Compound	Space group	Functional	Result
Mn2Ti3O8	Pm, No. 6	ML-r²SCAN+U and HSE06	effective e_33 along the optimum direction 1.84 C/m²
CaY4Cu4Zn	P4/m, No. 83	ML-r²SCAN	R(633 nm) 63.6 %